Machine-learning estimates, not calculations

At the estimated r2SCAN+rVV10 level, Al(001) on Ti-ended Ti5Si3(0001) (Mn5Si3 structure) (remark: this method has passed no lab check, and failed one on pairs that react) shows a work of separation of 3.05 J/m².

At the estimated r2SCAN+rVV10 level, C2/m CuAl(001)/Fm-3m yttrium antimonide (100) shows a work of separation of 1.6 J/m².

At the estimated r2SCAN+rVV10 level, Pm-3m SrHg(110)/I4/mmm bismuth oxyselenide (103) (remark: this method failed a lab check: work of separation) shows a work of separation of 1.41 J/m².

At the estimated r2SCAN+rVV10 level, P6_3/mmc Zr2InN(0001)/I-42d silver aluminum sulfide (101) (remark: this method failed a lab check: work of separation) shows a work of separation of 2.7 J/m².

At the estimated r2SCAN+rVV10 level, lithium(110) on an yttrium orthovanadate (110) (zircon type) substrate (remark: this method failed a lab check: a work of adhesion's change between two substrates) shows a work of separation of 1.3 J/m².

According to estimated r2SCAN+rVV10, tin(100) on an YB-ended yttrium diboride (11−21) (aluminium diboride type) substrate (remark: this method has passed no lab check, and failed one on pairs that react) has a work of separation of 1.66 J/m².

At the estimated r2SCAN+rVV10 level, Co(0001) on V-ended V2AlC(0001) (211 MAX structure) (remark: this method has passed no lab check, and failed one on pairs that react) shows a work of separation of 5.19 J/m².

At the estimated r2SCAN+rVV10 level, P6_222 niobium disilicide (10-11)/I4/mmm lanthanum oxytelluride (101) (remark: this method failed a lab check: work of separation) shows a work of separation of 0.87 J/m².